Output of a DFT surrogate for real and hypothetical materials:

Ba2MnZrTe5 [Cmc21] by ML-r²SCAN+rVV10 shifted to the HSE06 gap -> real part of the refractive index for E ∥ c at 589 nm 3.41
BaYCuS3 [Cmcm, no. 63], yttrium on the barium site by ML-HSE06 (remark: further charges may be stable) -> E_CBM - E(+/0) 0.02 eV
Sc2PtCu [Amm2, no. 38] by ML-r²SCAN -> quasi-static Q_LSPR (−ε1/ε2) at 633 nm 0.37
Ca2Cu7Si3Ag3 [Cmme, no. 67] by ML-r²SCAN -> D(EF) 0.319 per eV per atom
Sc3Re3Ge2PdPt [Pmc21, no. 26] by ML-r²SCAN -> interband contribution to ε2 at 0.5 eV 31.6
Au2CdIn2 [C2/m, no. 12] by ML-r²SCAN -> interband contribution to ε2 at 1.25 eV 32.4
InxGa1−xAs (x = 0.6875)/Al0.5Ga0.5As0.8125Sb0.1875 heterojunction on a (001) In0.25Al0.75As0.25P0.75 substrate by ML-HSE06 + SOC -> estimated band gap of Al0.5Ga0.5As0.8125Sb0.1875 1.49 eV
KRb3Nb2Sb6O22 [R3, no. 146], 300 K by ML-r²SCAN -> frequency ω at which the normalized cumulative κL reaches 50% 51.3 cm⁻¹